Rough figures, taken from calculations and perturbed at random

approximate DFT-HSE06 predicts that the Zr–N complex (Zr_Al–N_i) in wurtzite aluminium nitride has a transition level above valence band (+2/+1) of 0.82 eV.
approximate DFT-HSE06 predicts that Si on Hf's site in HfZrO4 (space group Pc) (an ordered alloy) has a transition level above valence band (0/-1) of 4.57 eV.
approximate DFT-HSE06 predicts that N on O's site next to N on O's site in MgO (space group Fm-3m) has a transition level above valence band (-1/-2) of 3.63 eV.
approximate DFT-HSE06 gives La on Hf's site next to Ti on Hf's site in HfSiO4 (space group I41/amd) a transition level above valence band (+1/0) of -0.11 eV.
approximate DFT-HSE06 predicts that B on Si's site next to C on O's site in alpha-quartz SiO2 (space group P3221) has a transition level above valence band (+1/0) of 3.46 eV.
approximate DFT-HSE06 gives the Sc–Si complex (Sc_Hf–Si_Hf) in monoclinic hafnium dioxide (space group P21/c) a transition level above valence band (-1/-2) of 4.15 eV.
approximate DFT-HSE06 gives the Si–vacancy complex (Si_Ga–V_N) in wurtzite gallium(III) nitride (space group P63mc) a transition level above valence band (+1/0) of 2.61 eV.
approximate DFT-HSE06 predicts that the Mg–Mg complex (Mg_Zr–Mg_Zr) in monoclinic zirconium oxide (space group P21/c) (remark: the host may rearrange around Mg_Zr–Mg_Zr(0); the host may rearrange around Mg_Zr–Mg_Zr(-1)) has a transition level above valence band (0/-1) of 1.52 eV.
approximate DFT-HSE06 predicts that C on S's site next to O on S's site in 2H-MoS2 (space group P63/mmc) (remark: C_S–O_S(-1) has its parts in two layers; at or just beyond a band edge in HSE06) has a transition level above valence band (-1/-2) of 1.21 eV.
approximate DFT-HSE06 gives the Be–vacancy complex (Be_Ga–V_Ga) in gallium(III) antimonide-I (remark: at or just beyond a band edge in HSE06) a transition level above valence band (-3/-4) of 0.49 eV.
approximate DFT-HSE06 predicts that F on O's site next to interstitial O in beta-Ga2O3 (space group C2/m) (remark: the host may rearrange around F_O–O_i(+2); the host may rearrange around F_O–O_i(+1)) has a transition level above valence band (+2/+1) of 0.61 eV.
approximate DFT-HSE06 gives the As–vacancy complex (As_Si–V_Si) in 4H-carborundum (space group P63mc) (remark: As_Si–v_Si can rearrange into a lower defect) a transition level above valence band (-1/-2) of 2.14 eV.